# Values estimated by a neural network for real and hypothetical materials (not simulated directly)

AlSrCoO5 (P21/c) was studied in ML-HSE06 hybrid DFT, where its predicted energy band gap equals 2.5 eV.
PtP2O5 (101) (Pbcn) was studied in ML-r2SCAN meta-GGA, where its surface energy γ equals 0.5 J/m^2.
Within ML-r2SCAN meta-GGA, Ba3Ag2Cu2 (Immm) is found to have a Drude plasma energy ħΩ_p of 3.2 eV.
CaSi on c-BN(110) was studied in ML-r²SCAN with HSE06 band edges (remark: this method failed a lab check), where its n-type Schottky barrier equals 1.8 eV.